{"formula": "Ti2FePtSb2", "sg": "I-42d", "xc": "ML-r2SCAN", "Debye temperature from the mean phonon frequency [K]": 366}
{"formula": "K3Na2NpO6", "sg": "C2/m", "xc": "ML-r2SCAN", "Debye temperature from the mean phonon frequency [K]": 505}
{"formula": "Ba2MnGe2As2O2", "sg": "I4/mmm", "xc": "ML-r2SCAN", "Debye temperature from the mean phonon frequency [K]": 337}
{"formula": "K2Cu(SeO4)2", "sg": "P-1", "xc": "ML-r2SCAN", "Debye temperature from the mean phonon frequency [K]": 682}
{"formula": "Gd2GeCo2O8", "sg": "Pbcn", "xc": "ML-r2SCAN", "Debye temperature from the mean phonon frequency [K]": 726}
{"formula": "Mn6Ga5Co3Mo6C4", "sg": "Imm2", "xc": "ML-r2SCAN", "Debye temperature from the mean phonon frequency [K]": 494}
{"formula": "Cs3Ba3Ti12Pb2N18", "sg": "Cm", "xc": "ML-r2SCAN+rVV10", "Debye temperature from the mean phonon frequency [K]": 647}
{"formula": "CaMnPO6", "sg": "P312", "xc": "ML-r2SCAN+U", "Debye temperature from the mean phonon frequency [K]": 812}
{"formula": "SnTe2", "sg": "I-42d", "xc": "ML-r2SCAN+rVV10", "Debye temperature from the mean phonon frequency [K]": 191}
{"formula": "TbMn2AsRh2", "sg": "Pmm2", "xc": "ML-r2SCAN", "Debye temperature from the mean phonon frequency [K]": 288}
{"formula": "Mg5Sn2 intermetallic", "sg": "R-3m", "xc": "ML-r2SCAN", "Debye temperature from the mean phonon frequency [K]": 292}
{"formula": "MgZnCuTi3O9", "sg": "P3", "xc": "ML-r2SCAN+U", "Debye temperature from the mean phonon frequency [K]": 722}
{"formula": "Ni3ZrO5", "sg": "P-1", "xc": "ML-r2SCAN+U", "Debye temperature from the mean phonon frequency [K]": 648}
{"formula": "PdSiSeS2", "sg": "C2/m", "xc": "ML-r2SCAN+rVV10", "Debye temperature from the mean phonon frequency [K]": 480}
{"formula": "BaPr2NiO5", "sg": "I4/mcm", "xc": "ML-r2SCAN", "Debye temperature from the mean phonon frequency [K]": 507}
{"formula": "Cs6SiS4", "sg": "P63mc", "xc": "ML-r2SCAN", "Debye temperature from the mean phonon frequency [K]": 221}